Surrogate-model predictions

Calculations on P63/mmc Er(10-10) on top of Fm-3m ThN(100) with estimated r2SCAN+rVV10 yield a work of separation per unit area of 2.29 J m⁻².